Machine-learning estimates, not calculations

* 4H-CSi (P6₃mc), iron diffusing interstitially, +1 charge state: surrogate HSE06 migration barrier 2.39 eV
* monoclinic HfO₂ (P2₁/c), Br(O)-Lu(Hf) associate: ML-predicted HSE06 binding energy (positive if they attract) (Fermi level at mid-gap) 0.48 eV
* α-Al₂O₃, Fe(Al)-Li(Al) associate: estimated HSE06 binding energy (positive if they attract) (Fermi level at the conduction band's bottom) -1.39 eV
* diamond-cubic Si (Fd3̄m), tungsten diffusing interstitially, +2 charge state: ML-predicted HSE06 migration barrier 1.72 eV
* wurtzite GaN (P6₃mc), Ca(Ga)-Nᵢ associate: estimated HSE06 binding energy (positive if they attract) (between neutral defects) 2.41 eV
* β-N₄Si₃ (P6₃/m), zirconium diffusing interstitially, +4 charge state: ML-predicted HSE06 migration barrier 0.76 eV
* baddeleyite (O₂Zr), Na(Zr)-Oᵢ associate: surrogate HSE06 binding energy (positive if they attract) (Fermi level at the conduction band's bottom) -0.59 eV
* anatase O₂Ti (I4₁/amd), As(O)-Ge(Ti) associate: ML-HSE06 binding energy (positive if they attract) (As_O(+7) + Ge_Ti(0) → As_O–Ge_Ti(+7)) 0.47 eV